Surrogate-model predictions

[ML-predicted r2SCAN] SiC (F-43m), Co migration by the interstitial mechanism, 3C, charge +2: migration barrier = 2.4 eV
[ML-r2SCAN] LiTaO3 (R3c), Te migration by the vacancy mechanism, rhombohedral, on O's site, paired with a vacancy of O, charge 0: migration barrier = 3.68 eV
[ML-estimated HSE06] lanthanum oxide (#164), interstitial cobalt (Co_i) diffusion, hexagonal, charge state +2: migration barrier = 1.04 eV
[ML-predicted r2SCAN] SrTiO3 (I4/mcm), H migration by the interstitial mechanism, tetragonal, charge -1: migration barrier = 0.91 eV
[estimated HSE06] carbon (#227), interstitial titanium (Ti_i) diffusion, diamond-cubic, charge state +1: migration barrier = 1.82 eV
[surrogate r2SCAN] silica (#154), V_O-mediated As_O diffusion, α-quartz, charge state +1: migration barrier = 3.85 eV
[surrogate r2SCAN] zinc selenide, interstitial antimony (Sb_i) diffusion, charge state -1: migration barrier = 0.71 eV
[ML-r2SCAN] zirconia (#137), interstitial boron (B_i) diffusion, tetragonal, charge state +1: migration barrier = 1.14 eV
[estimated r2SCAN] rhodium, V_Rh-mediated Pt_Rh diffusion: migration barrier = 1.92 eV
[ML-r2SCAN] BeO (P63mc), As migration by the interstitial mechanism, wurtzite, charge -1: migration barrier = 1.25 eV
[ML-estimated r2SCAN] tungsten, V_W-mediated B_W diffusion: migration barrier = 1.82 eV
[ML-predicted r2SCAN] magnesium oxide, interstitial arsenic (As_i) diffusion, charge state 0: migration barrier = 0.49 eV
[surrogate r2SCAN] gallium antimonide, V_Ga-mediated Zr_Ga diffusion, charge state +1: migration barrier = 1.94 eV
[surrogate r2SCAN] copper, V_Cu-mediated Bi_Cu diffusion: migration barrier = 0.91 eV
[ML-HSE06] calcium fluoride (#225), V_Ca-mediated Ge_Ca diffusion, fluorite-type, charge state -2: migration barrier = 1.8 eV
[estimated HSE06] Cu2O (Pn-3m), In migration by the interstitial mechanism, cuprite, charge +1: migration barrier = 0.6 eV
[estimated HSE06] InGaAs2 (P-4m2), Fe migration by the interstitial mechanism, ordered zinc-blende, charge +3: migration barrier = 0.81 eV
[ML-r2SCAN] tin dioxide (#136), interstitial germanium (Ge_i) diffusion, rutile, charge state +2: migration barrier = 0.97 eV
[ML-predicted r2SCAN] SiGe (F-43m), Ni migration by the interstitial mechanism, ordered zinc-blende, charge +1: migration barrier = 0.27 eV
[estimated HSE06] zirconium silicate (#141), interstitial calcium (Ca_i) diffusion, zircon-type, charge state +2: migration barrier = 0.32 eV
[estimated r2SCAN] yttrium oxyfluoride (#166), interstitial carbon (C_i) diffusion, rhombohedral, charge state +2: migration barrier = 1.31 eV
[ML-HSE06] gallium phosphide, interstitial germanium (Ge_i) diffusion, charge state +1: migration barrier = 1.08 eV
[ML-predicted r2SCAN] aluminum, V_Al-mediated Ni_Al diffusion: migration barrier = 0.93 eV
[ML-r2SCAN] hafnium oxide (#14), interstitial iron (Fe_i) diffusion, monoclinic, charge state +2: migration barrier = 3.45 eV
[surrogate HSE06] molybdenum disulfide (#194), interstitial calcium (Ca_i) diffusion, bulk 2H, charge state +2: migration barrier = 1.35 eV
[surrogate HSE06] Y3Al5O12 (Ia-3d), B migration by the interstitial mechanism, garnet, charge +1: migration barrier = 1.31 eV
[ML-predicted r2SCAN] yttrium fluoride (#62), V_F-mediated Se_F diffusion, orthorhombic, charge state 0: migration barrier = 1.44 eV
[surrogate r2SCAN] yttrium oxide (#206), interstitial sulfur (S_i) diffusion, bixbyite, charge state 0: migration barrier = 1.21 eV
[ML-predicted r2SCAN] aluminum arsenide, interstitial nickel (Ni_i) diffusion, charge state +1: migration barrier = 0.32 eV
[estimated r2SCAN] ZnO (P63mc), C migration by the vacancy mechanism, wurtzite, on Zn's site, paired with a vacancy of Zn, charge 0: migration barrier = 2.75 eV
[surrogate r2SCAN] niobium, V_Nb-mediated Re_Nb diffusion: migration barrier = 1.79 eV
[ML-HSE06] silicon, V_Si-mediated Cu_Si diffusion, charge state +1: migration barrier = 1.1 eV